ML-r2SCAN+rVV10 predicts that a monoclinic Al2O3(100)/tetragonal AgAlSe2(101) junction (remark: this method failed a lab check) has a work of separation (WoS) of 0.46 J m-2.
ML-r2SCAN+rVV10 gives a cubic InAs(110)/tetragonal Cu2ZnGeS4(110) junction (remark: this method failed a lab check) a work of separation (WoS) of 0.69 J m-2.
ML-r2SCAN+rVV10 gives P63mc ZnO(11-20) on P42/m La2Pd2O5(100) (remark: this method failed a lab check) a work of separation (WoS) of 1.39 J m-2.
ML-r2SCAN+rVV10 gives Pa-3 SrN2O6(100) on Fm-3m MgO(100) (remark: this method failed a lab check) a work of separation (WoS) of 0.29 J m-2.
ML-r2SCAN+rVV10 gives a tetragonal TiSb2(112)/cubic Si(100) junction, lattice match 4 (remark: this method failed a lab check) a work of separation (WoS) of 1.70 J m-2.
ML-r2SCAN+rVV10 predicts that a monoclinic LaNbO4(22-1)/cubic ZnSe(110) junction (remark: this method failed a lab check) has a work of separation (WoS) of 0.80 J m-2.
ML-r2SCAN+rVV10 predicts that Pm-3m TmIn3(100) on Cmc21 Sr2Nb2O7(010) (remark: this method failed a lab check) has a work of separation (WoS) of 1.34 J m-2.
ML-r2SCAN+rVV10 predicts that a tetragonal NbRu(101)/cubic YN(100) junction (remark: this method failed a lab check) has a work of separation (WoS) of 2.34 J m-2.
ML-r2SCAN+rVV10 predicts that a CrB-type NiB(010)/tetragonal CuAlS2(110) junction (remark: this method failed a lab check) has a work of separation (WoS) of 1.02 J m-2.
ML-r2SCAN+rVV10 gives a cubic Ca(111)/monoclinic Y2SiO5(20-1) junction (remark: this method failed a lab check) a work of separation (WoS) of 1.16 J m-2.
ML-r2SCAN+rVV10 gives P63/mmc NbSe2(0001) on I-42d CuPN2(100) (remark: this method failed a lab check) a work of separation (WoS) of 0.67 J m-2.
ML-r2SCAN+rVV10 gives a cubic YN(100)/rhombohedral AgScO2(01-12) junction (remark: this method failed a lab check) a work of separation (WoS) of 1.08 J m-2.
ML-r2SCAN+rVV10 gives Pnma InSbS3(001) on I4/m Ti4O5(101), fit 3 (remark: this method failed a lab check) a work of separation (WoS) of 2.76 J m-2.
ML-r2SCAN+rVV10 predicts that Pnma SrCaGe(101) on I-4 Cu2ZnSnS4(100) (remark: this method failed a lab check) has a work of separation (WoS) of 1.96 J m-2.
ML-r2SCAN+rVV10 predicts that an orthorhombic Ba2ZnSb2(110)/α-GaGeTe(0001) junction (remark: this method failed a lab check) has a work of separation (WoS) of 0.33 J m-2.
ML-r2SCAN+rVV10 predicts that a face-centered cubic Au(111)/rhombohedral YOF(0001) junction, lattice match 3 (remark: this method failed a lab check) has a work of separation (WoS) of 0.44 J m-2.